Estimated by a model fitted to DFT

Formula & Symmetry & Case & Theory & Remark & Result \\
\hline
periclase (MgO) & - & Hf on Mg's site next to Hf on Mg's site & ML-estimated HSE06 & shallow levels aren't counted & E(+4/+3) − E_VBM 4.29 eV \\
zinc-blende CdTe & - & Mg on Cd's site next to interstitial Be & ML-predicted HSE06 & - & binding energy (attraction positive) for Mg_Cd(0) + Be_i(0) → Mg_Cd–Be_i(0) 0.09 eV \\
Y3Al5O12 & Ia-3d & interstitial Sb atom, q = -1, garnet & ML-predicted HSE06 & - & migration barrier 0.72 eV \\
zinc-blende SiGe & F-43m & N_i defect adjacent to an extra N atom between lattice sites, an ordered alloy & ML-HSE06 & - & binding energy associated with N_i(0) + N_i(0) → N_i–N_i(0) 2.3 eV \\
bulk 2H-WS2 & - & vacant W site in the first coordination shell of the B_W substitutional defect & estimated HSE06 & - & defect-pair binding energy for B_W(-1) + v_W(0) → B_W–v_W(-1) 1.07 eV \\
zinc-blende ZnSe & - & complex of Si occupying one Zn site and the Cd-on-Zn substitution at nearest-neighbour separation & surrogate HSE06 & - & complex binding energy with E_F at the conduction band's bottom 0.25 eV \\
baddeleyite (ZrO2) & - & interstitial N beside a F atom occupying an O site & ML-estimated HSE06 & - & binding energy (positive if they attract) (between neutral defects) 3 eV \\
cuprite Cu2O & - & +2 state of interstitially diffusing Zn & surrogate r2SCAN & - & long-range migration barrier 0.37 eV \\